## PtIn6Ge2O9 (Fm-3m), Ni_{Pt}
ML-DFT-HSE06 results
remark: further charges may be stable
transition level above valence band (0/-1): 1.30 eV

## (110) TbTiVN4 surface (P2_12_12_1)
ML-DFT-r2SCAN results
surface energy: 1.44 J/m²

## MgTiMoO6 (P2_1/c)
ML-DFT-r2SCAN results
shear modulus: 70 GPa

## PbSe(100) with a NbP(001) overlayer
ML-r2SCAN+rVV10 with HSE06 band edges results
remark: this method failed a lab check
electron barrier: 0.07 eV

## (110) Zr7Sc3Te3As surface (P4/mmm)
ML-DFT-r2SCAN results
surface energy: 1.06 J/m²

## Ca2BP2F (P1)
ML-DFT-r2SCAN results
mean electron mass: 0.69 electron masses

## SrCuScTeS2 (Cmcm)
ML-DFT-r2SCAN results
mean electron mass: 0.90 electron masses

## Na2Pt3Pb5 (Cmc2_1)
ML-DFT-r2SCAN results
shear modulus: 17.4 GPa